# Estimates from a network trained on simulations for materials that may not exist (not first-principles results)

Calculations on Y3Si3O8(OH)2 (space group P6_3) with ML-r²SCAN yield a Poisson ratio of 0.276.
With ML-r²SCAN, we obtain for Sr2LaGeN (space group P4/mmm) a Poisson ratio of 0.191.
Calculations on LiAg3Te2 (space group R-3) with ML-r²SCAN yield a Poisson ratio of 0.358.
With ML-r²SCAN, we obtain for LaIrIn (space group P-62m) a Poisson ratio of 0.361.
Calculations on SrCaScMoO6 (space group P21/c) with ML-r2SCAN+U yield a Poisson ratio of 0.284.
Calculations on BaB2C16 (space group C2/m) with ML-r²SCAN yield a Poisson ratio of 0.229.
Calculations on Zr5TaTiSi3Ag3 (space group Cm) with ML-r²SCAN yield a Poisson ratio of 0.306.
Calculations on BaLa2Cu (space group R3m) with ML-r²SCAN yield a Poisson ratio of 0.308.
Calculations on MnRh4MgGa2 (space group P4/mmm) with ML-r²SCAN yield a Poisson ratio of 0.288.
Calculations on BaYMg3GaO7 (space group P6_3mc) with ML-r²SCAN yield a Poisson ratio of 0.303.
With ML-r²SCAN, we obtain for Sc2Mn3Co (space group P6_3/mmc) a Poisson ratio of 0.211.
Calculations on AuRu7 (space group Fm-3m) with ML-r²SCAN yield a Poisson ratio of 0.258.